Learned estimates of DFT results for possibly hypothetical materials.

the junction between AlSb and ZnₓMg₁₋ₓTe (x = 0.625), coherently strained to (001)-oriented ZnTe was studied in ML-HSE06+SOC, where its estimated band gap E_g of the first layer equals 1.44 eV. Within ML-r2SCAN+rVV10, PbNa₂F₄ (Cmmm) is found to have a hole density-of-states effective mass of 5.5 m₀. Within ML-r2SCAN+rVV10, Mo₆NaBa₆O₁₉ (R3m) is found to have a spin polarization ratio at the Fermi level of 12 %. Within ML-r2SCAN+SOC, Sc₂Ra₃O₅F₂ (I4/mmm) is found to have a spin splitting of the valence band of 0.00 meV. Within ML-r²SCAN, Sn₇Mn₃ (C2/m) is found to have a lowest plasma frequency ω_p of 3.19 eV. Within ML-r²SCAN, PdSnCr₂RaBaO₁₂ (P312) is found to have a phonon free energy F_ph(200 K) of 53.5 meV atom⁻¹. AcY2Mn8BeSi5 (P63/mmc) was studied in ML-r²SCAN, where its intensity reflection coefficient at 650 nm equals 49.4 %. Hf₂Ge (112) with a RuO₂ (100) overlayer, coincidence cell 3 was studied in ML-r2SCAN+rVV10, where its minimum interfacial distance equals 1.95 Å.